{"compound": "MgAu", "space_group": "Pm-3m", "method": "ML-r2SCAN meta-GGA", "bulk modulus K [GPa]": 90}
{"compound": "(0001)-oriented Pd15As2 surface", "space_group": "No. 148", "method": "ML-r2SCAN meta-GGA", "work function φ [eV]": 5.0}
{"compound": "amorphous Hf0.9Sr0.1O1.16N0.5 on monolayer WSe2", "method": "ML-r2SCAN with hybrid band edges", "remark": "a learned potential made the glass; this method failed a lab check", "conduction band offset (Hf0.9Sr0.1O1.16N0.5 relative to WSe2) [eV]": 1.7}
{"compound": "junction between GaAs and InGaP (56.25% In), strained to AlAs0.4375Sb0.5625 (001)", "method": "ML-HSE06 + SOC", "remark": "this method failed a lab check", "valence band offset E_v(GaAs) − E_v(In0.5625Ga0.4375P) [eV]": 0.4}